Surrogate-model predictions

{"compound": "P-3m1 PtSe2(0001) on Pm-3n W(111)", "method": "ML-predicted r2SCAN+rVV10", "work per unit area to separate the interface into two free surfaces [J m-2]": 2.6}
{"compound": "P42/mnm IrO2(110) on I-42d CuInTe2(001)", "method": "ML-predicted r2SCAN+rVV10", "remark": "this method failed a lab check: work of separation", "work per unit area to separate the interface into two free surfaces [J m-2]": 1.72}
{"compound": "tetragonal MnPd(101) on top of cubic V3Ge(110)", "method": "ML-predicted r2SCAN+rVV10", "work per unit area to separate the interface into two free surfaces [J m-2]": 4.56}
{"compound": "orthorhombic YSi(001) on top of cubic CoAl(110)", "method": "ML-predicted r2SCAN+rVV10", "work per unit area to separate the interface into two free surfaces [J m-2]": 2.71}
{"compound": "MgCu2-type YNi2(111) on top of cubic SrHg(111)", "method": "ML-predicted r2SCAN+rVV10", "work per unit area to separate the interface into two free surfaces [J m-2]": 2.03}
{"compound": "B2 LiTl(100) on top of cubic Y2Ti2O7(100)", "method": "ML-predicted r2SCAN+rVV10", "remark": "this method failed a lab check: work of separation", "work per unit area to separate the interface into two free surfaces [J m-2]": 1.38}
{"compound": "L12-ordered CuAu3(111) on top of CsCl-type VTc(111)", "method": "ML-predicted r2SCAN+rVV10", "work per unit area to separate the interface into two free surfaces [J m-2]": 3.61}
{"compound": "tetragonal Ti2N(110) on top of trigonal Pd3P2S8(0001)", "method": "ML-predicted r2SCAN+rVV10", "remark": "this method failed a lab check: work of separation", "work per unit area to separate the interface into two free surfaces [J m-2]": 4.01}
{"compound": "tetragonal Sn(100) on top of cubic AlAs(110)", "method": "ML-predicted r2SCAN+rVV10", "remark": "this method failed a lab check: work of separation", "work per unit area to separate the interface into two free surfaces [J m-2]": 0.74}
{"compound": "cubic ZrO2(110) on top of orthorhombic SnWO4(010)", "method": "ML-predicted r2SCAN+rVV10", "work per unit area to separate the interface into two free surfaces [J m-2]": 1.34}
{"compound": "trigonal Ta2C(01-11) on top of α-Li2O(111)", "method": "ML-predicted r2SCAN+rVV10", "remark": "this method failed a lab check: work of separation", "work per unit area to separate the interface into two free surfaces [J m-2]": 1.35}
{"compound": "rhombohedral Y2C(0001) on top of calcium ferrite-type SrIn2O4(101)", "method": "ML-predicted r2SCAN+rVV10", "remark": "this method failed a lab check: work of separation", "work per unit area to separate the interface into two free surfaces [J m-2]": 2.95}
{"compound": "hexagonal NiSb(10-10) on top of hexagonal Sm(0001)", "method": "ML-predicted r2SCAN+rVV10", "work per unit area to separate the interface into two free surfaces [J m-2]": 2.51}
{"compound": "tetragonal Ga2AsP(001) [zincblende (100)] on top of cubic Ba2MgWO6(100)", "method": "ML-predicted r2SCAN+rVV10", "work per unit area to separate the interface into two free surfaces [J m-2]": 1.54}
{"compound": "P63/mcm Y5Si3(10-10) on P63/mmc Nb2GaC(0001)", "method": "ML-predicted r2SCAN+rVV10", "work per unit area to separate the interface into two free surfaces [J m-2]": 3.77}
{"compound": "hexagonal LaCu2(10-11) on top of trigonal Cs2PtC2(10-10)", "method": "ML-predicted r2SCAN+rVV10", "remark": "this method failed a lab check: work of separation", "work per unit area to separate the interface into two free surfaces [J m-2]": 0.36}
{"compound": "rhombohedral MoB2(10-14) on top of C11b TaNi2(112)", "method": "ML-predicted r2SCAN+rVV10", "work per unit area to separate the interface into two free surfaces [J m-2]": 4.55}
{"compound": "B1 MgO(100) on top of cubic SrN2O6(100)", "method": "ML-predicted r2SCAN+rVV10", "work per unit area to separate the interface into two free surfaces [J m-2]": 0.38}
{"compound": "hexagonal Co(0001) on top of tetragonal BaTe3(100)", "method": "ML-predicted r2SCAN+rVV10", "remark": "this method failed a lab check: work of separation", "work per unit area to separate the interface into two free surfaces [J m-2]": 1.8}
{"compound": "cubic ZnTe(110) on top of cubic BAs(110)", "method": "ML-predicted r2SCAN+rVV10", "work per unit area to separate the interface into two free surfaces [J m-2]": 0.7}
{"compound": "MAX-phase Ti2GaN(10-10) on top of TiO2(110) [P42/mnm]", "method": "ML-predicted r2SCAN+rVV10", "remark": "this method failed a lab check: work of separation", "work per unit area to separate the interface into two free surfaces [J m-2]": 1.81}
{"compound": "L12 Ni3Si(100) on top of hexagonal Ti2InN(0001)", "method": "ML-predicted r2SCAN+rVV10", "work per unit area to separate the interface into two free surfaces [J m-2]": 5.49}
{"compound": "hexagonal SrAgP(0001) on top of rhombohedral MgTiO3(0001)", "method": "ML-predicted r2SCAN+rVV10", "work per unit area to separate the interface into two free surfaces [J m-2]": 1.52}
{"compound": "tetragonal Ti2N(110) on top of 3C-Ag(110)", "method": "ML-predicted r2SCAN+rVV10", "work per unit area to separate the interface into two free surfaces [J m-2]": 3.01}
{"compound": "orthorhombic Pd3B(001) on top of tetragonal MnPd(001)", "method": "ML-predicted r2SCAN+rVV10", "work per unit area to separate the interface into two free surfaces [J m-2]": 3.37}
{"compound": "orthorhombic Ta5B6(010) on top of orthorhombic Zr3AlN(001)", "method": "ML-predicted r2SCAN+rVV10", "work per unit area to separate the interface into two free surfaces [J m-2]": 4.04}
{"compound": "monoclinic Ni3Sn4(001) on top of cubic ScPt3(100)", "method": "ML-predicted r2SCAN+rVV10", "work per unit area to separate the interface into two free surfaces [J m-2]": 3.67}
{"compound": "cubic Si(111) on top of rhombohedral RbHoSe2(10-14)", "method": "ML-predicted r2SCAN+rVV10", "work per unit area to separate the interface into two free surfaces [J m-2]": 0.97}
{"compound": "hexagonal Ta2AlC(0001) on top of trigonal BaSb2O6(10-12)", "method": "ML-predicted r2SCAN+rVV10", "remark": "this method failed a lab check: work of separation", "work per unit area to separate the interface into two free surfaces [J m-2]": 2.74}
{"compound": "trigonal SiTe2(0001) on top of rhombohedral Sb(01-15)", "method": "ML-predicted r2SCAN+rVV10", "work per unit area to separate the interface into two free surfaces [J m-2]": 0.23}
{"compound": "hexagonal SrPd5(0001) on top of L12 NbRh3(110)", "method": "ML-predicted r2SCAN+rVV10", "work per unit area to separate the interface into two free surfaces [J m-2]": 4.45}
{"compound": "B2 NdCd(111) on top of cubic SiC2N4(111)", "method": "ML-predicted r2SCAN+rVV10", "remark": "this method failed a lab check: work of separation", "work per unit area to separate the interface into two free surfaces [J m-2]": 1.69}